Estimates from a network trained on simulations for known or invented materials:

Within ML-r²SCAN+rVV10, a monoclinic CaY2S2Se2(0 0 1) slab (P2/m) is found to have a surface energy of 0.69 J/m². monoclinic Rb2K3InBr6 (Cm) was studied in ML-r²SCAN+rVV10, where its hole mass equals 6.3 m_e. Within ML-r2SCAN, CaAlCl5 (Pbcm) (remark: without LO-TO splitting) is found to have a top optical phonon of 530 cm⁻¹. Within ML-r²SCAN+rVV10, the (11-1) surface of SbNC2F6 (C2/m) is found to have an ionization potential of 9.32 eV. amorphous S58Sr42 oxide was studied in ML-r2SCAN (remark: a learned potential made the glass), where its formation energy equals -2.57 eV/atom. Within ML-r2SCAN, orthorhombic SrNiGe (Pnma) is found to have a resistivity at 300 K of 71 μΩ cm. TlPb2BiO4 (P1) was studied in ML-r²SCAN+rVV10, where its mean electron mass equals 0.57 electron masses. Within ML-RPBE, the (02-21) surface of ZrTiC2 (R-3m) is found to have an adsorption energy of O by RPBE of -0.28 eV. Within ML-r²SCAN+rVV10 with HSE06 band edges, the Nb6C5(021) (C2/m)/PtF4(010) (Fdd2) interface (remark: this method failed a lab check) is found to have an electron barrier of 1.28 eV. Within ML-r2SCAN, Ba12Ti6Sn (C2/c) is found to have an energy of formation of 0.07 eV per atom. Within ML-r2SCAN, tetragonal Cs3RuF7 (P4/mbm) (remark: without LO-TO splitting) is found to have a top optical phonon of 601 cm⁻¹. Within ML-r²SCAN+rVV10, a-Te19.2Si5.6Ta5Bi3.3O66.9 (remark: a learned potential made the glass) is found to have a density of 5.72 g/cm³. Within ML-r²SCAN+rVV10 with HSE06 band edges, the CrO2(100) (P4_2/mnm)/NaCl(100) (Fm-3m) interface, coincidence cell 2 (remark: this method failed a lab check) is found to have an electron barrier of 5.01 eV. Within ML-r2SCAN, a tetragonal Hf3TaRu4(1 0 0) slab (I4/mmm) is found to have a work function of 4.40 eV. a-Zn20.8La10.2W8.2O60.8 was studied in ML-r²SCAN+rVV10 (remark: a learned potential made the glass), where its Young's modulus equals 71 GPa. Within ML-r2SCAN, triclinic C22H8F8 (P-1) is found to have an energy of formation of -0.35 eV per atom.